compound & symmetry & theory & remark & result \\
\hline
orthorhombic Ba2PdBi3(010) & Pmm2 & ML-r²SCAN+rVV10 & - & workfunction 3.37 eV \\
triclinic Bi5At2RhO5 & P1 & ML-r2SCAN & - & compression modulus 28.5 GPa \\
LuSi deposited on GaP(001) & - & ML-r²SCAN with HSE06 band edges & this method failed a lab check & electron injection barrier 0.91 eV \\
ZnCdSe (Zn content 43.75%)/Al0.9375Ga0.0625As0.1875Sb0.8125, strained to Zn0.375Cd0.625Se (001) & - & ML-HSE06+SOC & this method failed a lab check & valence band offset Ev(Zn0.4375Cd0.5625Se) − Ev(Al0.9375Ga0.0625As0.1875Sb0.8125) -1.25 eV \\
ScCu2Ga on 6H-SiC(000-1) & - & ML-r²SCAN with HSE06 band edges & this method failed a lab check & electron injection barrier 0.90 eV \\
hexagonal LaZnPb & P63/mmc & ML-r2SCAN & - & resistivity ρ at 300 K 62 uOhm cm \\
trigonal YAgSe2 & P-3m1 & ML-r²SCAN+rVV10 & - & effective hole mass 0.52 mₑ \\
F-43m InP(110)/Immm K2PtS2(011) stack & - & ML-r²SCAN+rVV10 & this method failed a lab check & interfacial work of separation 0.37 J m⁻² \\